Estimates for ideal, clean interfaces

surrogate r2SCAN+rVV10 gives a hexagonal TaSi₂(101̄0)/cubic ZrC(100) stack a work of separation (WoS) of 2.81 J/m^2.

surrogate r2SCAN+rVV10 gives P4/nmm SrTiN2(001) on P63/mmc CuScO2(11-20) a work of separation (WoS) of 1.71 J/m^2.

surrogate r2SCAN+rVV10 predicts that F-43m LiAlGe(110) on Aea2 Si2CN4(100) has a work of separation (WoS) of 1.31 J/m^2.

surrogate r2SCAN+rVV10 predicts that a MAX-phase Ti₂AlN(101̄0)/orthorhombic W₂C(101) stack has a work of separation (WoS) of 3.39 J/m^2.

surrogate r2SCAN+rVV10 gives a cubic Co₂MnSi(111)/monoclinic ZnSiO₃(100) stack (remark: this method failed a lab check: work of separation) a work of separation (WoS) of 1.84 J/m^2.

surrogate r2SCAN+rVV10 gives a tetragonal Ni₂B(110)/orthorhombic PtSi(100) stack a work of separation (WoS) of 4.43 J/m^2.

surrogate r2SCAN+rVV10 gives an α-MoB(001)/tetragonal Co₂B(211) stack a work of separation (WoS) of 4.95 J/m^2.

surrogate r2SCAN+rVV10 gives P4/nmm CaHI(001) on C2/m Sb2AsS2(20-1) a work of separation (WoS) of 0.25 J/m^2.

surrogate r2SCAN+rVV10 predicts that Im-3m Na(100) on Pm-3m PrCd(100) has a work of separation (WoS) of 0.84 J/m^2.

surrogate r2SCAN+rVV10 predicts that a cubic AlAs(100)/trigonal MgBe₂N₂(101̄1) stack has a work of separation (WoS) of 0.89 J/m^2.

surrogate r2SCAN+rVV10 predicts that a trigonal MgO₂H₂(0001)/cubic PbTe(111) stack has a work of separation (WoS) of 0.26 J/m^2.

surrogate r2SCAN+rVV10 gives P63/mmc AuSn(10-10) on P4/mmm MnPd(001) a work of separation (WoS) of 2.52 J/m^2.

surrogate r2SCAN+rVV10 gives a monoclinic Cu₂GeS₃(010)/cubic KBr(110) stack a work of separation (WoS) of 0.29 J/m^2.

surrogate r2SCAN+rVV10 gives Nb(110) bonded to Y₂O₃(110) (bixbyite structure) (remark: this method failed a lab check: a work of adhesion's change between two substrates) an interfacial cleavage energy of 1.67 J/m^2.

surrogate r2SCAN+rVV10 predicts that P63/mmc AlTi4N3(0001) on P63/mmc Tm(0001) has a work of separation (WoS) of 3.29 J/m^2.

surrogate r2SCAN+rVV10 gives a trigonal TiTe₂(0001)/hexagonal C(0001) stack a work of separation (WoS) of 0.34 J/m^2.